Estimated by a model fitted to DFT

With ML-estimated HSE06, we obtain for Ba substituting for Si paired with a single F atom replacing O at nearest-neighbour distance in hafnon, HfSiO4 a binding energy (positive if they attract) (Fermi level at the conduction band's bottom) of 0.4 eV.
Calculations on Be on Al's site next to La on Al's site in alpha-Al2O3 with estimated HSE06 yield a binding energy (positive if they attract) (Be_Al(+1) + La_Al(0) → Be_Al–La_Al(+1)) of 1.33 eV.
With ML-HSE06, we obtain for interstitial Na beside an extra, interstitial Cr atom in monoclinic HfO2 (P21/c) a binding energy for E_F pinned at mid-gap of -0.09 eV.
Calculations on Nb on Zr's site next to Sn on Zr's site in monoclinic ZrO2 with ML-predicted HSE06 yield a charge-neutral pair binding energy of 0.04 eV.
With estimated HSE06, we obtain for As on C's site next to Mg on Si's site in 4H-SiC a binding energy evaluated at mid-gap of 1.17 eV.
With ML-estimated HSE06, we obtain for an interstitial F atom next to La on the Zr sublattice in Hf0.5Zr0.5O2 in hafnia's polar orthorhombic form, with Hf and Zr in alternate (001) planes a complex binding energy for total charge 0 of 1.51 eV.
With ML-predicted HSE06, we obtain for a nearest-neighbor pair of interstitial C and F at a N site in wurtzite GaN a reaction energy gain for F_N(+2) + C_i(0) → F_N–C_i(+2) of 0.93 eV.
With ML-HSE06, we obtain for a C_Ga substitution paired with interstitial Li in zinc-blende GaAs a binding energy (positive if they attract) (C_Ga(-1) + Li_i(+1) → C_Ga–Li_i(0)) of 0.79 eV.
Calculations on the first-neighbour pair formed by a single Li atom replacing Al and a single N interstitial in wurtzite AlN with ML-predicted HSE06 yield a binding energy of the pair in charge state +2 of 3.26 eV.
Calculations on Be on Mg's site next to Ga on Mg's site in rock-salt MgO with ML-estimated HSE06 yield a binding energy of the pair in charge state +1 of 0.21 eV.
With surrogate HSE06, we obtain for In on Ga's site next to interstitial Cu in beta-Ga2O3 (C2/m) a binding energy (positive if they attract) (In_Ga(0) + Cu_i(+2) → In_Ga–Cu_i(+2)) of -0.03 eV.
With ML-predicted HSE06, we obtain for As on O's site next to Ga on Si's site in α-quartz SiO2 (P3221) a binding energy, neutral complex from neutral partners of 3.47 eV.
Calculations on K on the In site paired with substitutional Na on the In sublattice in ZB InP with ML-HSE06 yield a E_B (neutral) of 1.09 eV.
Calculations on the B_N-Ti_B pair in h-BN (P63/mmc) with ML-estimated HSE06 yield a binding energy associated with B_N(-1) + Ti_B(0) → B_N–Ti_B(-1) of 2.09 eV.
Calculations on Cu at an interstitial site in the first coordination shell of As substituting for S in molybdenite (MoS2) (P63/mmc) with ML-HSE06 yield a pair binding energy for a Fermi level at the valence band's top of 0.4 eV.
With estimated HSE06, we obtain for the B_Si-Sc_Si pair in c-Si a binding energy of the complex formed via B_Si(-1) + Sc_Si(+1) + h⁺ → B_Si–Sc_Si(+1) of 0.9 eV.
With ML-estimated HSE06, we obtain for a nearest-neighbor pair of substitutional hafnium on the titanium sublattice and beryllium substituting for strontium in tetragonal SrTiO3 a binding energy (positive if they attract) (between neutral defects) of 0.06 eV.